A fitted model's guesses for materials that may not exist (not simulated directly):

Calculations on the Ge4As2Te7 (0001) [R-3m]/Re (0001) [P63/mmc] interface with ML-r²SCAN+rVV10 (remark: this method failed a lab check) yield an ideal work of separation of 1.8 J m-2.
With ML-r²SCAN+rVV10, we obtain for the TaB2 (10-11) [P6/mmm]/NbO2 (100) [I41/a] interface (remark: this method failed a lab check) an ideal work of separation of 1.2 J m-2.
Calculations on the TiO2 (110) [P42/mnm]/TiAl3 (001) [I4/mmm] interface with ML-r²SCAN+rVV10 (remark: this method failed a lab check) yield an ideal work of separation of 2.1 J m-2.
Calculations on I4/mmm Ba2PbO4(001) on P42/nmc ZrO2(001) with ML-r²SCAN+rVV10 (remark: this method failed a lab check) yield an ideal work of separation of 1.0 J m-2.
With ML-r²SCAN+rVV10, we obtain for the LaTaO4 (001) [P21/c]/YInO3 (10-10) [P63cm] interface (remark: this method failed a lab check) an ideal work of separation of 1.8 J m-2.
Calculations on the CaNb2O6 (100) [Pbcn]/ZrO2 (110) [Fm-3m] interface with ML-r²SCAN+rVV10 (remark: this method failed a lab check) yield an ideal work of separation of 1.7 J m-2.
With ML-r²SCAN+rVV10, we obtain for the NiAl (110) [Pm-3m]/Li3As (0001) [P63/mmc] interface (remark: this method failed a lab check) an ideal work of separation of 0.9 J m-2.
Calculations on Fm-3m ScS(100) on Pm-3m Ni3Si(111) with ML-r²SCAN+rVV10 (remark: this method failed a lab check) yield an ideal work of separation of 2.1 J m-2.
With ML-r²SCAN+rVV10, we obtain for the RbSmSe2 (10-14) [R-3m]/HfMo2 (110) [Fd-3m] interface (remark: this method failed a lab check) an ideal work of separation of 1.7 J m-2.
Calculations on P4/mmm TiAl(110) on I4/mcm Cr5B3(101), fit 4 with ML-r²SCAN+rVV10 (remark: this method failed a lab check) yield an ideal work of separation of 4.6 J m-2.
With ML-r²SCAN+rVV10, we obtain for the Ta (110) [Im-3m]/CsO (011) [Immm] interface (remark: this method failed a lab check) an ideal work of separation of 0.5 J m-2.
Calculations on the TiSi2 (111) [Fddd]/ZrO2 (111) [P21/c] interface with ML-r²SCAN+rVV10 (remark: this method failed a lab check) yield an ideal work of separation of 1.0 J m-2.